{"compound": "C₁₆H₂₂O₁₀Pb₂", "space_group": "P1̄, triclinic", "method": "ML-r²SCAN", "modulus of rigidity [GPa]": 8}